Estimated by a model fitted to DFT

1. baddeleyite-type hafnium(IV) oxide, Li–F defect pair (Li_Hf–F_i): estimated HSE binding energy (positive if they attract) (Li_Hf(-1) + F_i(0) → Li_Hf–F_i(-1)) 1.65 eV
2. monoclinic ZrO2 (P21/c), interstitial Cu next to interstitial Li: estimated HSE (remark: shallow levels aren't counted) transition level above valence band (+2/0) 4.34 eV